Machine-learning estimates, not calculations

ML-predicted r2SCAN+rVV10 gives α-W(100) on rhombohedral Bi(0001) a W_sep of 2.39 J/m^2.

ML-predicted r2SCAN+rVV10 gives tetragonal Mo2B(101) on CuAu-type NbIr(110) a W_sep of 5.55 J/m^2.